Approximate values: calculated results with some random noise added.

With approximate HSE, the (0/1-) charge transition level below the CBM for a complex of B on the N site and an O atom occupying a N lattice site (B$_{N}$–O$_{N}$) in hexagonal BN is about 1.6 eV.
For a complex of a C atom occupying a P lattice site and a Zn atom occupying an In lattice site (C$_{P}$–Zn$_{In}$) in zinc-blende InP, we find the approximate HSE (1-/2-) charge transition level below the CBM to be about 0.98 eV.
Turning to C on Si's site next to Sn on Si's site in α-quartz SiO2 (P3221), the approximate HSE (1+/0) charge transition level below the CBM amounts to about 6.78 eV.
What does approximate HSE give for the (6-/7-) charge transition level below the CBM of a complex of a Sr atom occupying a Hf lattice site and a Ta atom occupying a Hf lattice site (Sr$_{Hf}$–Ta$_{Hf}$) in ferroelectric orthorhombic HfO$_2$ (remark: some electrons of Sr_Hf–Ta_Hf(-6) may be the host's own; Sr_Hf–Ta_Hf(-6) may not be converged; Sr_Hf–Ta_Hf(-7) may not be converged; some electrons of Sr_Hf–Ta_Hf(-7) may be the host's own)? -0.04 eV.
System: La on Al's site next to interstitial Cu in alpha-Al2O3 (R-3c) (remark: La_Al–Cu_i(+2) is lower with its parts further apart); functional: approximate HSE; (2+/1+) charge transition level below the CBM: about 5.15 eV.
Approximate HSE puts the (2+/1+) charge transition level below the CBM for La on Hf's site next to Lu on Hf's site in monoclinic HfO2 (P21/c) (remark: the host may rearrange around La_Hf–Lu_Hf(+2); the host may rearrange around La_Hf–Lu_Hf(+1)) at 5.91 eV.
For a complex of a Mg atom occupying a Si lattice site and F at an interstitial site (Mg$_{Si}$–F$_{i}$) in 4H-SiC (P6$_3$mc), the (0/1-) charge transition level below the CBM expected from approximate HSE is 2.2 eV.
Note on a zinc divacancy (Vac$_{Zn}$–Vac$_{Zn}$) in cubic ZnSe (remark: v_Zn–v_Zn can rearrange into a lower defect): (3-/4-) charge transition level below the CBM with approximate HSE is 0.1 eV.
At the approximate HSE level, the (6+/4+) charge transition level below the CBM for a complex of a N atom occupying an O lattice site and an Y atom occupying a Zr lattice site (N$_{O}$–Y$_{Zr}$) in baddeleyite (ZrO$_2$) (remark: N_O–Y_Zr(+6) has rearranged away from the named sites; the host may rearrange around N_O–Y_Zr(+6); N_O–Y_Zr(+6) may not be converged) is about 4.9 eV.
According to approximate HSE, the (0/1-) charge transition level below the CBM for B on Ga's site next to Mn on Ga's site in wurtzite GaN (P63mc) equals about 1.1 eV.
Result for a Ca atom occupying an Al lattice site (Ca$_{Al}$) in 2H-AlN, approximate HSE level, (0/1-) charge transition level below the CBM: about 5.44 eV.
